Estimated by a model fitted to DFT

monoclinic HfO2, Cu_Hf with a neighbouring V_Hf carrying total charge -6 / estimated HSE06 / energy barrier for diffusion (excluding formation): 2.28 eV
beta-Ga2O3 (space group C2/m), Lu_Ga-S_O complex / estimated HSE06 / binding energy (positive if they attract) (Fermi level at mid-gap): -0.38 eV
wurtzite AlN, one Ag atom in place of a host Al atom next to one W atom in place of a host Al atom / surrogate HSE06 / binding energy (positive if they attract) (Fermi level at the valence band's top): 0.05 eV
zinc-blende CdTe (space group F-43m), C on Cd's site next to Ta on Cd's site / ML-predicted HSE06 / binding energy of the pair in charge state +1: 0.28 eV
Hf0.5Zr0.5O2 in hafnia's polar orthorhombic form, with Hf and Zr in alternate (001) planes, La in place of one Hf atom beside Ge at a Hf site / ML-HSE06 (remark: shallow levels aren't counted) / position of the +1/0 level above the VBM: 0.58 eV
CuAu-I ordered InGaAs2, nearest-neighbor pair of Zr substituting for In and a Na atom occupying an In site, an ordered alloy / ML-HSE06 / neutral complex dissociation energy: 1.03 eV
bixbyite In2O3, Cu on In's site next to S on O's site / ML-predicted HSE06 (remark: shallow levels aren't counted) / transition level above valence band (0/-2): 2.41 eV
rutile TiO2, one Cl atom in place of a host O atom with one La atom in place of a host Ti atom as its nearest neighbour / estimated HSE06 / binding energy (positive if they attract) (between neutral defects): 3.05 eV
zinc-blende ZnSe, Cl interstitial beside C replacing a Zn atom / ML-estimated HSE06 (remark: shallow levels aren't counted) / transition level above valence band (+1/-1): 1.67 eV
baddeleyite (ZrO2), Ba_Zr substitution paired with a copper atom at an interstitial site / surrogate HSE06 (remark: shallow levels aren't counted) / +2/+1 ionization level above the VBM: 1.14 eV
wurtzite GaN, complex of an extra, interstitial Co atom and a Cu interstitial / ML-estimated HSE06 / pair binding energy (Co_i(+2) + Cu_i(+1) → Co_i–Cu_i(+3)): -0.55 eV
quartz-type GeO2, Si_Ge-Cl_i pair / ML-HSE06 (remark: shallow levels aren't counted) / 0/-1 charge-state transition energy above the VBM: 3.61 eV